| Formula | Space group | Case | Functional | Remark | Result |
|---|---|---|---|---|---|
| monoclinic C8H16Cl2N4O2 | P21 | - | ML-r2SCAN+rVV10 | - | G 7.0 GPa |
| interface of SrZr0.25Ge0.75O3 with PbSnO3, strained to LaAlO3 (001) | - | - | an ML model of a dielectric-dependent hybrid + SOC | this method failed a lab check | valence band offset of SrZr0.25Ge0.75O3 with respect to PbSnO3 -0.87 eV |
| orthorhombic Cs2Sn3Se2S10 | P212121 | - | ML-HSE06 hybrid DFT | - | estimated Eg 2.60 eV |
| orthorhombic ZnPtO3 | Cmcm | - | ML-r2SCAN meta-GGA | - | high-frequency dielectric constant ε∞ (r2SCAN) 7.29 |
| YSe contact on 6H-SiC(000-1) | - | - | ML-r2SCAN meta-GGA | - | interface energy E_int 1.48 J m-2 |
| 57.3ZnO-18.5In2O3-8.9Y2O3-15.3ZrO2 glass (mol%) | - | - | ML-r2SCAN+rVV10 | a learned potential made the glass | E 104 GPa |
| Ge21In11Ga20Te48 glass | - | - | ML-r2SCAN+rVV10 | a learned potential made the glass | mass density (ρ) 5.53 g cm⁻³ |
| tetragonal Sr2IrTiN | P4/mmm | - | ML-r2SCAN meta-GGA | - | G 40.9 GPa |
| amorphous Si89B11 oxynitride with 50% N | - | - | ML-r2SCAN with HSE06's shift | a learned potential made the glass; this method failed a lab check | estimated Tauc gap 5.05 eV |
| Si0.66B0.31Al0.03O1.012N0.545 glass | - | - | ML-r2SCAN+rVV10 | a learned potential made the glass | formation energy relative to the pure elements -2.11 eV per atom |
| orthorhombic YSc2Cu6Si | Cmcm | - | ML-GGA-PBEsol | - | estimated Eg 0.00 eV |
| SrMn2GeSe4 | Ama2 | neutral Mn vacancy, Mn-rich | ML-r2SCAN meta-GGA | - | defect formation enthalpy ΔHf 1.81 eV |
| YCu5 on Ge(001) | - | - | ML-r2SCAN with HSE06 band edges | this method failed a lab check | electron barrier height 0.31 eV |
| monoclinic BaGeSiS4 | P21/m | niobium substituting for germanium | ML-HSE06 hybrid DFT | further charges may be stable | transition level ε(+/0) measured from the VBM 1.64 eV |
| CuSbS | Pnma | - | ML-r2SCAN meta-GGA | - | high-frequency dielectric constant ε∞ (r2SCAN) 15.3 |
| monoclinic Pd8AuP2 | C2/m | (20-1) slab | ML-r2SCAN meta-GGA | - | vacuum work function 4.82 eV |
| interface of ZnMgS (Zn fraction 0.625) with InAlP (In fraction 0.5625), strained to GaAs (001) | - | - | ML-HSE06 + SOC | this method failed a lab check | valence band offset of Zn0.625Mg0.375S with respect to In0.5625Al0.4375P -1.15 eV |
| interface of SrHf0.75Ti0.25O3 with CaHfO3, strained to SrTiO3 (001) | - | - | an ML model of a dielectric-dependent hybrid + SOC | this method failed a lab check | conduction band offset of CaHfO3 with respect to SrHf0.75Ti0.25O3 1.67 eV |
| MgF2(100) deposited on FeNi(100) | - | - | ML-r2SCAN+rVV10 | this method failed a lab check | work of interfacial separation 0.80 J m-2 |
| NiTa/amorphous HfSiO4 stack | - | - | ML-r2SCAN meta-GGA | a learned potential made the glass; this method failed a lab check | eWF 4.26 eV |
| orthorhombic ZnCSe2 | Pnma | (013) slab | ML-r2SCAN+rVV10 | - | VBM depth below vacuum 5.53 eV |
| orthorhombic HoZn2Ir3 | Cmcm | - | ML-r2SCAN meta-GGA | - | G 60 GPa |
| monolayer MoS2 channel with an amorphous Zr0.6Be0.4O1.6 dielectric | - | - | ML-r2SCAN with hybrid band edges | a learned potential made the glass; this method failed a lab check | conduction band offset of Zr0.6Be0.4O1.6 with respect to MoS2 2.30 eV |
| TaC(100) deposited on AgGaTe2(110) | - | - | ML-r2SCAN+rVV10 | this method failed a lab check | work of interfacial separation 0.79 J m-2 |
| NbAs2(001) deposited on Ge(100) | - | - | ML-r2SCAN+rVV10 | this method failed a lab check | work of interfacial separation 2.26 J m-2 |
| trigonal Sr2LaCl7 | P3m1 | - | ML-r2SCAN meta-GGA | without LO-TO splitting | highest Γ-point phonon frequency 253 cm⁻¹ |
| LaSc4Ga | C2/m | - | ML-r2SCAN meta-GGA | - | E_form -0.18 eV per atom |
| hexagonal La3BiN | P63/mmc | neutral lanthanum vacancy defect, at the La-rich extreme | ML-r2SCAN meta-GGA | - | defect formation enthalpy ΔHf 0.85 eV |
| tetragonal AgMgPO4 | I-4 | - | ML-HSE06 hybrid DFT | - | ε∞ 2.52 |
| monoclinic BaLi2Cd3SiSe7 | C2/m | temperature: 300 K | ML-r2SCAN+rVV10 | - | lattice thermal conductivity κl in the absence of isotopic disorder 0.58 W/(m·K) |
| trigonal Cs2NaSmF6 | P3m1 | - | ML-HSE06 hybrid DFT | - | ε∞ 2.15 |
| Pd3MnV4O14 | P1 | - | ML-r2SCAN+U | - | G 29.3 GPa |